Surrogate-model predictions

## α-Al2O3, Be_Al substitutional defect paired with the C_Al substitutional defect at nearest-neighbour distance
surrogate HSE06 results
remark: shallow levels aren't counted
location of ε(-2/-4) above the valence band edge: 6.55 eV

## HfO2 (Pca21), one Ta atom in place of a host Hf atom with Nb substituting for Hf as its nearest neighbour
surrogate HSE06 results
remark: shallow levels aren't counted
E(-2/-3) − E_VBM: 5.39 eV

## HfZrO4 (Pc), La on Hf's site next to Na on Zr's site, an ordered alloy
ML-HSE06 results
remark: shallow levels aren't counted
transition level above valence band (+2/+1): 0.54 eV

## bulk hexagonal BN, 1NN complex of the Sn-on-B substitution with Zr substituting for B
estimated HSE06 results
remark: shallow levels aren't counted
location of ε(0/-1) above the valence band edge: 4.36 eV

## monoclinic ZrO2, 1NN complex of the Hf-on-Zr substitution with the S-on-O substitution
ML-HSE06 results
remark: shallow levels aren't counted
ε(+2/0) above the valence band maximum: 1.95 eV

## 3C-SiC, Al occupying one Si site and the Cl-on-C substitution on neighbouring sites
estimated HSE06 results
remark: shallow levels aren't counted
E(+1/0) − E_VBM: 2.07 eV

## crystalline InGaZnO4, with Ga and Zn ordered in rows, N_O-Ta_Ga complex
ML-estimated HSE06 results
remark: shallow levels aren't counted
E(+6/+2) − E_VBM: 0.53 eV

## α-quartz SiO2 (P3221), single Mg atom replacing Si in the first coordination shell of the O interstitial
ML-predicted HSE06 results
remark: shallow levels aren't counted
transition level above valence band (-1/-2): 4.4 eV

## wurtzite ZnO, Re_Zn-Fe_i pair
surrogate HSE06 results
remark: shallow levels aren't counted
position of the +3/+2 level above the VBM: 1.38 eV

## fluorite CeO2, Be on Ce's site next to Li on Ce's site
ML-estimated HSE06 results
remark: shallow levels aren't counted
ε(+1/0) − E_V: 0.92 eV

## C-type Sc2O3, Na on Sc's site next to Nb on Sc's site
ML-estimated HSE06 results
remark: shallow levels aren't counted
thermodynamic charge transition level (-1/-2) from the valence band: 4.81 eV

## β-Ga2O3 (C2/m), complex of a single Ga interstitial and the Ga_i defect at nearest-neighbour separation
surrogate HSE06 results
remark: shallow levels aren't counted
+4/+2 level relative to the VBM: 3.08 eV

## diamond, N_C substitution paired with interstitial O
ML-predicted HSE06 results
remark: shallow levels aren't counted
+1/-1 thermodynamic level (from VBM): 2.26 eV

## diamond cubic Si (Fd-3m), complex of substitutional C on the Si sublattice and substitutional O on the Si sublattice
ML-HSE06 results
remark: shallow levels aren't counted
ε(+1/0) referenced to the valence band edge: 0.44 eV

## rhombohedral LaAlO3 (R-3c), first-neighbour pair formed by Y occupying one La site and a single C atom replacing Al
ML-predicted HSE06 results
remark: shallow levels aren't counted
(+1/-1) level measured from the valence band maximum: 4.67 eV

## β-Si3N4, Si_N-Sn_Si pair
ML-estimated HSE06 results
remark: shallow levels aren't counted
+2/+1 thermodynamic level (from VBM): 1.53 eV

## rutile SnO2, complex of Al substituting for Sn and Mg at a Sn site
ML-estimated HSE06 results
remark: shallow levels aren't counted
(+1/0) level measured from the valence band maximum: 0.41 eV

## CaF2 (Fm-3m), C atom occupying a F site next to an extra, interstitial O atom
surrogate HSE06 results
remark: shallow levels aren't counted
energy of the +4/+3 transition above the valence band top: 2.48 eV

## SiGe, ordered as zinc blende (the real alloy is random), nearest-neighbour configuration of the Au-on-Si substitution and Pt substituting for Si
surrogate HSE06 results
remark: shallow levels aren't counted
thermodynamic charge transition level (-2/-3) from the valence band: 1.1 eV

## zinc-blende AlAs, nearest-neighbor pair of sulfur on the arsenic site and a P_Al substitution
ML-HSE06 results
remark: shallow levels aren't counted
+1/-1 level, VBM-referenced: 2.04 eV

## zinc-blende InP, nearest-neighbour configuration of a single S atom replacing P and one Ga atom in place of a host P atom
estimated HSE06 results
remark: shallow levels aren't counted
transition level above valence band (+1/0): 0.59 eV

## rutile GeO2 (P42/mnm), Ga_O substitutional defect with substitutional In on the Ge site as its nearest neighbour
ML-predicted HSE06 results
remark: shallow levels aren't counted
0/-1 level, VBM-referenced: 2.8 eV

## zinc-blende GaAs (F-43m), Te occupying one As site with Si substituting for Ga as its nearest neighbour
ML-HSE06 results
remark: shallow levels aren't counted
location of ε(+2/0) above the valence band edge: 1.22 eV

## cubic Y2O3, C_i-Co_i complex
ML-HSE06 results
remark: shallow levels aren't counted
E(+5/+3) − E_VBM: 1.97 eV

## tetragonal SrTiO3, Ta_Sr substitutional defect with the Sc_Ti substitutional defect as its nearest neighbour
surrogate HSE06 results
remark: shallow levels aren't counted
transition level above valence band (+1/0): 3.14 eV

## wurtzite AlN (P63mc), Sc substituting for Al beside Ba in place of one Al atom
estimated HSE06 results
remark: shallow levels aren't counted
transition level above valence band (+1/0): 1.06 eV

## rutile TiO2, Lu_Ti substitution paired with a beryllium atom at an interstitial site
ML-HSE06 results
remark: shallow levels aren't counted
transition level for +1/0 relative to the VBM: 3.07 eV